These calculated values have been blurred a little, so none is exact.

For the hole barrier from InAs into GaSb of the InAs/GaSb(001) interface, approximate DFT-HSE06 yields about -0.4 eV.
With exchange and correlation described by approximate DFT-HSE06, the hole barrier from Si₀.₇₅Ge₀.₂₅ into Si for the interface of Si₀.₇₅Ge₀.₂₅ grown on (001) silicon (remark: the alloy is an ordered stand-in) is 0.25 eV.
We consider the interface of GaAs on Ge(001), for which the approximate DFT-r2SCAN hole barrier from GaAs into Ge is -0.76 eV.
The predicted hole barrier from AlN into GaN for the AlN/GaN(0001) interface, using approximate DFT-HSE06, is about -0.49 eV.
The predicted hole barrier from Al₀.₂₅Ga₀.₇₅N into GaN for the interface of Al0.25Ga0.75N on GaN(0001), using approximate DFT-HSE06, is -0.14 eV.
With exchange and correlation described by approximate DFT-HSE06, the hole barrier from In₀.₅Ga₀.₅As into InP for the In₀.₅Ga₀.₅As/InP(001) interface is 0.3 eV.
In the case of the In₀.₅Ga₀.₅P/GaAs(001) interface, the hole barrier from In₀.₅Ga₀.₅P into GaAs from approximate DFT-r2SCAN is -0.33 eV.
Within the approximate DFT-HSE06 approximation, the hole barrier from Al₀.₂₅Ga₀.₇₅N into GaN for the Al₀.₂₅Ga₀.₇₅N/GaN(0001) interface takes the value -0.25 eV.
At the approximate DFT-r2SCAN level, the hole barrier from In₀.₅Ga₀.₅P into GaAs for the In₀.₅Ga₀.₅P/GaAs(001) interface is -0.34 eV.
Question: For the interface of GaAs grown on (001) germanium, what is the hole barrier from GaAs into Ge in approximate DFT-r2SCAN? Answer: about -0.86 eV.
In the approximate DFT-r2SCAN description of the interface of Si₀.₇₅Ge₀.₂₅ grown on (110) silicon (remark: the alloy is an ordered stand-in), the hole barrier from Si₀.₇₅Ge₀.₂₅ into Si is 0.3 eV.
Using approximate DFT-HSE06, we find that the hole barrier from Ge into Si for the interface of Ge on Si(001) is 0.68 eV.
Approximate DFT-r2SCAN | the interface of Si₀.₅Ge₀.₅ grown on (001) germanium (remark: the alloy is an ordered stand-in) | hole barrier from Si₀.₅Ge₀.₅ into Ge | 0.1 eV
